According to ML-r2SCAN, PrNdF6 [C2, No. 5] has a cohesive energy per atom of 6.06 eV per atom.

According to ML-r²SCAN+U, Sr2NbVO6 [Fddd, No. 70] has a width of the widest forbidden frequency range between phonon bands of 76 cm^-1.

According to ML-r²SCAN+rVV10 with HSE06 band edges, cubic GaP(100) on an orthorhombic SiS2(110) substrate has an electron barrier from SiS2 into GaP of 0.89 eV.

According to ML-r2SCAN, Pb4Bi2O9 [P-3] has a zone-center wavenumber νLO of the highest longitudinal mode of 629 cm^-1.

According to ML-r2SCAN, MgTi4CuBi3Pd3 [C2, No. 5] has a reflectivity at the bottom of the spectral dip of 45.7 %.

At the ML-r2SCAN level, PbBi3O4 [P21212] shows a ρ of 8.72 g cm⁻³.

According to ML-r2SCAN, BeSiN2 [Pna21] (at 300 K) has a lattice thermal conductivity including grain-boundary scattering (100 nm grains) of 49 W/m·K.

According to ML-HSE06, Bi3BO6 [Cmc21, No. 36] has an estimated band gap including spin-orbit coupling of 2.98 eV.

At the ML-r2SCAN level, NbNi5Ge4 [P4/mmm, No. 123] shows a density of states at the Fermi level of 0.562 per eV per atom.

According to ML-r2SCAN, Ca4Sc2SbPW6C8 [P-6m2, No. 187] has an interband ε2 averaged over 800–2500 nm of 21.5.

At the ML-r²SCAN+SOC level, P15H18O2 [P-1, No. 2] shows a magnitude of the valence-band spin splitting of 0.00 meV.

According to ML-r2SCAN, lutetium tantalate [C2/c, No. 15] has an E_ZPE of 67.5 meV per atom.